| Crystal | Space group | System | Theory | Work function φ [eV] |
|---|---|---|---|---|
| TiIn2Ge | Pmmn | (121) surface | ML-r2SCAN meta-GGA | 4.18 |